Values estimated by a neural network for materials that may not exist (not first-principles results)

1. orthorhombic Br3FeO6 in Cmc2_1, at a temperature of 300 K: ML-r2SCAN lattice thermal conductivity without isotope scattering 1.18 W/m·K